Values estimated by a neural network for possibly hypothetical materials (not simulated directly)

| compound | space group | system | method | remark | result |
|---|---|---|---|---|---|
| SrSnOTe | P21/c | - | ML-r²SCAN | without LO-TO splitting | maximum zone-center phonon frequency (no LO-TO splitting) 544 cm-1 |
| amorphous 73.6ZrO2·22.8SrO·3.6Sc2O3 | - | - | ML-r²SCAN+rVV10 | a learned potential made the glass | formation energy relative to the pure elements -3.62 eV per atom |
| CaAg2Al3 | Cmcm, #63 | - | ML-r²SCAN | - | free-carrier plasma frequency 3.40 eV |
| CoIn2SbN4 | I-42m, #121 | (100)-oriented surface | ML-r²SCAN | - | E_surf 0.83 J m⁻² |
| ZrAs2O7 | Pnnm, #58 | neutral point defect v_O, oxygen-rich environment | ML-r²SCAN | - | formation enthalpy 2.24 eV |
| VN (001) (rock salt type) covered by Cu (001) | - | - | ML-r²SCAN+rVV10 | this method failed a lab check | ideal work of separation (W_sep) 1.88 J m⁻² |
| MgSeN | P-1, #2 | - | ML-rev-vdW-DF2 | - | predicted energy gap 1.40 eV |
| a-Ga10Ge20As31Se39 | - | - | ML-r²SCAN+D3 | a learned potential made the glass | predicted E_gap (excl. tail states) 1.48 eV |